Note: every value here is a machine-learned estimate of the named method's result; none was calculated or measured. Some random noise has been added.

As for Cl on O's site next to La on N's site in Si2N2O (Cmc21), the binding energy of the complex (neutral pair from neutral constituents, positive means attraction) with estimated HSE06 comes out at about 2.51 eV.
Result for Sb on O's site next to interstitial H in Si2N2O (Cmc21), estimated HSE06 level, binding energy (positive if they attract) (between neutral defects): 3.7 eV.
For Ti on Mg's site next to interstitial N in MgO (Fm-3m), the binding energy (positive if they attract) (between neutral defects) at the estimated HSE06 level of theory is 5.61 eV.
With exchange and correlation described by estimated HSE06, the binding energy (positive if they attract) (between neutral defects) for P on O's site next to interstitial S in hexagonal La2O3 (P-3m1) is 1.05 eV.
Estimated HSE06 | the platinum–palladium complex (Ptᵢ–Pd_B) in BN (#216) | association energy for neutral defects (positive = bound) | 3.43 eV
For Cr on In's site next to F on As's site in CuAu-I ordered InGaAs2 (P-4m2, an ordered alloy), we find the estimated HSE06 binding energy (> 0 is attractive) for neutral defects to be about -0.1 eV.
In estimated HSE06, the binding energy (positive if they attract) (between neutral defects) associated with tellurium incorporated on the arsenic sublattice adjacent to the hydrogen interstitial in zinc-blende aluminum arsenide is 0.40 eV.
Using estimated HSE06, we find that the pairing energy for neutral pair from neutral constituents (positive if bound) for a C–vacancy defect pair (CS–VS) in tungstenite (tungsten(IV) sulfide) (P6$_3$/mmc) is about 1.8 eV.
Entry for the 1NN complex of one carbon atom in place of a host Mo atom with a single rhenium atom replacing Te in MoTe2 monolayer: estimated HSE06 pair dissociation energy (energy needed to split the neutral pair into isolated neutral defects) = about 3.0 eV.
Note on the Al interstitial paired with the W interstitial in zinc-blende ZnSe (F$\bar{4}$3m, #216): E$_{b}$ (neutral pair from neutral constituents, > 0 is attractive) with estimated HSE06 is about 1.7 eV.
Evaluating the binding energy (positive = bound) for neutral pair from neutral constituents for an Au–vacancy defect pair (Au_i–V_O) in θ-Al2O3 (C2/m) with estimated HSE06 gives 6.46 eV.
Note that the estimated HSE06 pair binding energy for neutral defects (> 0 is attractive) for Ba_Zn-Li_Zn in zincblende zinc monoselenide (F-43m, cubic) is 0.5 eV.
Within the estimated HSE06 approximation, the pairing energy for neutral defects (> 0 is attractive) for a complex of an interstitial manganese atom and nitrogen substituting for oxygen (Mn_i–N_O) in α-quartz germanium dioxide (P3121) takes the value 4.4 eV.
For the binding energy (positive if they attract) (between neutral defects) for a H_i-Sn_Si pair in alpha-quartz SiO2, the estimated HSE06 value is about 1.47 eV.
Within estimated HSE06, the binding energy of the complex for neutral defects (positive if bound) for an As_{O}-Fe_{La} pair in rhombohedral lanthanum aluminate (R-3c) comes to 3.0 eV.
When the (Sb(S) + Cl(S)) complex in 2H-WS₂ is treated with estimated HSE06, the binding energy (positive if they attract) (between neutral defects) is 0.7 eV.
Q: What is the estimated HSE06 E_bind (neutral pair from neutral constituents, isolated defects minus complex) for titanium substituting for gallium adjacent to an interstitial chromium atom in beta-Ga2O3? A: 0.39 eV.
